# A fitted model's guesses for real and hypothetical materials (not calculations)

ML-r²SCAN with HSE06 band edges run on K2Y9Sc3S19 (space group Pnnm), S on Y's site, in the growth that favours it most (remark: further charges may be stable) finished: energy of defect formation with the Fermi level at the gap centre = 1.75 eV
ML-HSE06 run on BaZnAsF (space group P4/nmm), Co on Zn's site (remark: further charges may be stable) finished: (0/-) CTL above the VBM = 0.80 eV
ML-r²SCAN+rVV10 run on Mo(110) on TaN(11−20) (ε-TaN structure) (remark: this method failed a lab check) finished: work of interfacial separation per unit area = 3.61 J m-2
ML-r²SCAN run on In₃Ti/amorphous HfSiO₄ interface (remark: a learned potential made the glass) finished: work of separation W_sep without relaxation = 0.45 J m-2